- trigonal Si3N4(10-10) on a monoclinic La2Si2O7(011) substrate, fit 2: ML-r²SCAN+rVV10 (remark: this method failed a lab check) separation work 2.33 J/m2
- cubic SrTiO3(100) on an α-Ti3SiC2(0001) substrate: ML-r²SCAN+rVV10 (remark: this method failed a lab check) separation work 3.34 J/m2
- I41md NbAs(001) on Pnma NdScO3(101): ML-r²SCAN+rVV10 (remark: this method failed a lab check) separation work 2.14 J/m2
- hexagonal Zr(10-11) on a cubic BaTe(100) substrate, fit 2: ML-r²SCAN+rVV10 (remark: this method failed a lab check) separation work 1.17 J/m2
- hexagonal Ti(0001) on a tetragonal InGaAs2(100) [zincblende (110)] substrate, fit 2: ML-r²SCAN+rVV10 (remark: this method failed a lab check) separation work 2.76 J/m2
- tetragonal Mo2B(211) on a cubic Y3Al5O12(110) substrate: ML-r²SCAN+rVV10 (remark: this method failed a lab check) separation work 2.12 J/m2
- rhombohedral Bi2Se3(0001) on a trigonal SiO2(10-10) substrate: ML-r²SCAN+rVV10 (remark: this method failed a lab check) separation work 0.69 J/m2
- TaN(10-11) (P-6m2) on a cubic CaO(100) substrate: ML-r²SCAN+rVV10 (remark: this method failed a lab check) separation work 1.76 J/m2
- Fm-3m LaS(100) on Fddd Sc2S3(001): ML-r²SCAN+rVV10 (remark: this method failed a lab check) separation work 1.12 J/m2
- rhombohedral GeSb2Te4(0001) on a SiO2(101) (I-42d) substrate: ML-r²SCAN+rVV10 (remark: this method failed a lab check) separation work 0.84 J/m2
- Fm-3m Rh(111) on Pnma GeS(001), fit 3: ML-r²SCAN+rVV10 (remark: this method failed a lab check) separation work 2.10 J/m2
- cubic RbBr(110) on a tetragonal BaSrTi2O6(110) [perovskite (100)] substrate: ML-r²SCAN+rVV10 (remark: this method failed a lab check) separation work 0.54 J/m2
- cubic CdSe(110) on a tetragonal SrMoO4(001) substrate: ML-r²SCAN+rVV10 (remark: this method failed a lab check) separation work 0.43 J/m2
- orthorhombic Mo2C(010) on a hexagonal MoTe2(0001) substrate: ML-r²SCAN+rVV10 (remark: this method failed a lab check) separation work 1.33 J/m2
- P63/mmc Be(0001) on Pnma SrZnO2(001): ML-r²SCAN+rVV10 (remark: this method failed a lab check) separation work 1.70 J/m2
- Immm RbO(001) on P42/mnm MoO2(101): ML-r²SCAN+rVV10 (remark: this method failed a lab check) separation work 0.53 J/m2
- palmierite-type Ba3V2O8(0001) on a cubic LaMg(100) substrate: ML-r²SCAN+rVV10 (remark: this method failed a lab check) separation work 1.19 J/m2
- tetragonal AgTaF6(001) on a tetragonal InGaSb2(001) [zincblende (100)] substrate: ML-r²SCAN+rVV10 (remark: this method failed a lab check) separation work 0.62 J/m2
- hexagonal TaB2(10-12) on an orthorhombic KCuO2(110) substrate: ML-r²SCAN+rVV10 (remark: this method failed a lab check) separation work 4.29 J/m2
- monoclinic TaAs2(10-1) on a hexagonal BN(0001) substrate: ML-r²SCAN+rVV10 (remark: this method failed a lab check) separation work 0.32 J/m2
- I4/mmm MoSi2(001) on Pnma SrCO3(101): ML-r²SCAN+rVV10 (remark: this method failed a lab check) separation work 0.64 J/m2
- trigonal MgBr2(0001) on an orthorhombic SrNbO3(010) substrate: ML-r²SCAN+rVV10 (remark: this method failed a lab check) separation work 0.49 J/m2
- Fddd RuGa2(001) on C2/c PrNbO4(22-1): ML-r²SCAN+rVV10 (remark: this method failed a lab check) separation work 1.17 J/m2
- orthorhombic Ag2O3(010) on a tetragonal AgYTe2(001) substrate: ML-r²SCAN+rVV10 (remark: this method failed a lab check) separation work 3.37 J/m2